Estimates from a network trained on simulations (not calculations).

We ran ML-r2SCAN+U+rVV10 and HSE06 on F8Na2V (space group C2, monoclinic) and found that its highest polar longitudinal frequency is 792 cm-1. We ran ML-r2SCAN meta-GGA on Bi2INdO4 (space group P4/mmm, tetragonal) and found that its highest polar longitudinal frequency is 514 cm-1. We ran ML-r2SCAN and r2SCAN+rVV10 on MgBe4TeSe4 (space group Cc) and found that its highest polar longitudinal frequency is 563 cm-1. We ran ML-r2SCAN+rVV10 and r2SCAN on Ba3AlSb3 (space group Cmce) and found that its highest polar longitudinal frequency is 296 cm-1. We ran ML-r2SCAN and HSE06 on As2Ba2Sr (space group I4/mmm, tetragonal) and found that its highest polar longitudinal frequency is 183 cm-1. We ran ML-r2SCAN+rVV10 and r2SCAN on Cs2Sn3Se6S (space group P2/m) and found that its highest polar longitudinal frequency is 306 cm-1. We ran ML-r2SCAN and r2SCAN+rVV10 on FrCs2Au2S6Cl3 (space group C2) and found that its highest polar longitudinal frequency is 477 cm-1. When STe3Zn4 (space group P-43m, cubic) is calculated with ML-r2SCAN+rVV10 and r2SCAN, the highest polar longitudinal frequency is 290 cm-1. We ran ML-r2SCAN meta-GGA on CdMg3O4 (space group Cmmm, orthorhombic) and found that its highest polar longitudinal frequency is 654 cm-1. When Mn2FeCrO6 (space group P1) is calculated with ML-r2SCAN+U and HSE06, the highest polar longitudinal frequency is 714 cm-1. When Al5As3S3 (space group Cm) is calculated with ML-r2SCAN and r2SCAN+rVV10, the highest polar longitudinal frequency is 502 cm-1. We ran ML-r2SCAN meta-GGA on Cl3H6O6Rb3S (space group R-3c, rhombohedral) and found that its highest polar longitudinal frequency is 3627 cm-1. We ran ML-r2SCAN+rVV10 and r2SCAN on AgCaGaTe4 (space group I-4, tetragonal) and found that its highest polar longitudinal frequency is 219 cm-1. When F5Fe2NbO6Se (space group C2, monoclinic) is calculated with ML-r2SCAN+U and HSE06, the highest polar longitudinal frequency is 1009 cm-1. When SrZrN2 (space group R-3m) is calculated with ML-r2SCAN meta-GGA, the highest polar longitudinal frequency is 589 cm-1. When Ba2CeO14RaTcV4 (space group I-4, tetragonal) is calculated with ML-r2SCAN+U and HSE06, the highest polar longitudinal frequency is 800 cm-1. When CdF12Mn2SnSrZn (space group P-31c, trigonal) is calculated with ML-r2SCAN+U and HSE06, the highest polar longitudinal frequency is 464 cm-1. When Mn4Ta2O9 (space group Cc) is calculated with ML-r2SCAN+U and HSE06, the highest polar longitudinal frequency is 803 cm-1. We ran ML-r2SCAN+rVV10 and r2SCAN on Cl9Cs3Ho2 (space group R-3c, rhombohedral) and found that its highest polar longitudinal frequency is 298 cm-1. We ran ML-r2SCAN meta-GGA on Hg2P3Cl (space group C2/c) and found that its highest polar longitudinal frequency is 424 cm-1. When O8SeTe3 (space group P-1, triclinic) is calculated with ML-r2SCAN+rVV10 and r2SCAN, the highest polar longitudinal frequency is 852 cm-1. When Ba24Zr5WO36 (space group P-3) is calculated with ML-r2SCAN meta-GGA, the highest polar longitudinal frequency is 633 cm-1. We ran ML-r2SCAN and r2SCAN+rVV10 on P2S5 (space group Fdd2, orthorhombic) and found that its highest polar longitudinal frequency is 669 cm-1. We ran ML-r2SCAN+rVV10 and r2SCAN on As4In2Sr3 (space group Pnnm, orthorhombic) and found that its highest polar longitudinal frequency is 224 cm-1. When Bi2O6U (space group C2/c, monoclinic) is calculated with ML-r2SCAN+rVV10 and r2SCAN, the highest polar longitudinal frequency is 771 cm-1. We ran ML-r2SCAN and HSE06 on K2Hf(SbO4)2 (space group C2/m) and found that its highest polar longitudinal frequency is 795 cm-1. We ran ML-r2SCAN+U and HSE06 on Al2CoCrO6 (space group Pm, monoclinic) and found that its highest polar longitudinal frequency is 855 cm-1. When As3H4MnNS6 (space group R3, rhombohedral) is calculated with ML-r2SCAN and PBEsol+U, the highest polar longitudinal frequency is 3305 cm-1. We ran ML-r2SCAN meta-GGA on O4PbW (space group P213, cubic) and found that its highest polar longitudinal frequency is 962 cm-1. We ran ML-r2SCAN+rVV10 and r2SCAN on Be2Cl3I (space group Cm, monoclinic) and found that its highest polar longitudinal frequency is 701 cm-1. We ran ML-r2SCAN meta-GGA on TlNaV2O6 (space group C2/c) and found that its highest polar longitudinal frequency is 1007 cm-1. When Mo4N12ScY3 (space group C2/m, monoclinic) is calculated with ML-r2SCAN meta-GGA, the highest polar longitudinal frequency is 940 cm-1.